Estimates from a network trained on simulations for possibly hypothetical materials

compound	symmetry	system	method	remark	result
CaTa2O6 (calcium metatantalate)	P-31m	(0001)-oriented surface	ML-r²SCAN	-	ionization energy 5.94 eV
Sr3Sc4Ta2Zn4Rh6	Amm2	(031) surface	ML-r²SCAN	-	surface energy σ 1.12 J m⁻²
Ba2Mg15In2	R-3m	-	ML-r²SCAN	-	incompressibility 35.1 GPa
Sc6Pd5	Immm	(015)-oriented surface	ML-r²SCAN	-	electron work function 3.28 eV
amorphous Y-doped GeO2 (7 cation % Y)	-	-	an ML model of a learned potential	-	density 3.31 g cm⁻³
RbBiSe2	Cm	(11-1)-oriented surface	ML-r²SCAN	-	surface energy σ 0.24 J m⁻²
Cu2InGe	Pmn2_1	-	ML-r²SCAN	-	estimated E_gap 0.00 eV
ZnGa2TiO6	C2	(100)-oriented surface, from the bulk band edges	ML-HSE	-	ionization energy 7.72 eV
a-La0.9Mg0.1O1.45–GaAs interface	-	-	ML-r2SCAN with hybrid band edges	a learned potential made the glass; this method failed a lab check	conduction-edge offset (insulator minus the semiconductor) 1.98 eV
Nb2Pt2NO6	Imma	-	ML-r²SCAN	-	estimated E_gap 0.00 eV
RhSnS	P2_1/c	P at the S position (P_S), in the growth that favours it most	ML-r2SCAN with HSE06 band edges	further charges may be stable	energy of defect formation with the Fermi level at the gap centre 1.01 eV
ZnGa2S4 (zinc gallium sulfide)	I-4	-	ML-HSE	-	ε_inf 5.24
Y6Sc2B17Pd2	P3m1	-	ML-r2SCAN, quasi-harmonic to first order	-	mean linear thermal expansion coefficient at 300 K from r2SCAN 7.5 ×10⁻⁶ K⁻¹
AlN/In0.0625Al0.3125Ga0.625N heterojunction on GaN(0001)	-	-	ML-HSE06 with spin–orbit coupling	this method failed a lab check	valence-band offset (first layer minus the second layer) -0.37 eV
Hf4Fe4Ge7	I4/mmm	(107)-oriented surface	ML-r²SCAN	-	surface energy σ 1.67 J m⁻²
amorphous zirconium-niobium-boron-nitrogen (30 at.% Zr, 5 at.% Nb, 32 at.% B and 33 at.% N)	-	-	ML-r²SCAN	a learned potential made the glass	density 5.66 g cm⁻³
Zn3SeO4F4	P2/m	-	ML-r2SCAN+rVV10	-	effective mass of holes 2.36 m0
NiB(010) grown on LaOS(201)	-	-	ML-r2SCAN+rVV10	this method failed a lab check	work of separation per unit area 1.19 J m⁻²
Ba3SrNi2	C2/m	-	ML-r2SCAN+rVV10	-	ΔE_f 0.00 eV per atom
Ti4CN	R-3m	-	ML-r²SCAN	-	ΔE_f -1.06 eV per atom
AgCd(SO4)2	C2/m	-	ML-r²SCAN	-	CBM effective mass 4.6 m0
ZnB2O4	Pbcn	(001) surface	ML-r2SCAN+rVV10	-	ionization energy 7.06 eV
Zr2CuNiAg2Se3S3	P1	carriers: both	ML-HSE06 with spin-orbit coupling where it matters, over all directions	-	CBM effective mass 1.96 m0
Sr2YSiAs5	Cmcm	-	ML-r²SCAN	-	shear modulus μ 31.2 GPa